crystal	method	remark	work of separation [J/m²]
SnSb$_{2}$Te$_{4}$ (2L)	ML-r²SCAN+rVV10	this method failed a lab check	0.33
bilayer TiVSe4	ML-r²SCAN+rVV10	this method failed a lab check	0.35
SnH$_{4}$ (2L)	ML-r²SCAN+rVV10	this method failed a lab check	0.19
ZrTiSe$_{4}$ (2L)	ML-r²SCAN+rVV10	this method failed a lab check	0.31